| crystal | symmetry | theory | interband ε2 (3 eV) |
|---|---|---|---|
| YLaRh₁₀ | No. 47 | ML-DFT (r2SCAN) | 14.7 |
| Ra₂BiO₄ | No. 139 | ML-DFT (r2SCAN) | 1.07 |
| Sc5Sb3 | P63/mcm | ML-DFT (r2SCAN) | 10.9 |
| Nb₃Mg₅ | No. 65 | ML-DFT (r2SCAN) | 14.8 |
| CrIn₂Ga₂W₂F₃ | No. 12 | ML-DFT (r2SCAN) | 14.6 |
| BaCa2Pt2 | I4/mmm | ML-DFT (r2SCAN) | 8.8 |
| LuGa₃Ir₉Pd₃ | No. 19 | ML-DFT (r2SCAN) | 17.1 |
| Y2V9SbS12 | Cmmm | ML-DFT (r2SCAN) | 9.8 |